Surrogate-model predictions for real and hypothetical materials.

- ordered Hf1.75Zr0.25Pb4S7O in Pbam: ML-r2SCAN shifted to the HSE06 gap refractive index at 589 nm (along c) 3.39